Predictions of a model fitted to DFT

Crystal	Symmetry	Method	Absorption of a small sphere in water (400 to 700 nm) [μm²/μm³]
Ni₂SrSiSb	No. 107	ML-r2SCAN meta-GGA	20.5
Ru₁₁Pr₃B₄	No. 191	ML-r2SCAN meta-GGA	12.5
InTa₂Zr	No. 99	ML-r2SCAN meta-GGA	11.9
ordered Cu₃Sb₀.₅As₀.₅	No. 199	ML-r2SCAN meta-GGA	13.6
NiSi₁₁Ga	No. 12	ML-r2SCAN meta-GGA	6.34
Cu₂VNb	No. 123	ML-r2SCAN meta-GGA	13.4
Sr3Ca4Au4	Immm	ML-r2SCAN meta-GGA	55.5
Ti₃ScY₂	No. 69	ML-r2SCAN meta-GGA	16.9